Output of a DFT surrogate for known or invented materials

Calculations on Rb2CaUSe4 [P2/m] with ML-r2SCAN+rVV10 shifted to the HSE06 gap yield a long-wavelength index of refraction of 2.1.

With ML-r2SCAN shifted to the HSE06 gap, we obtain for VSeO5 [C2] a long-wavelength index of refraction of 1.9.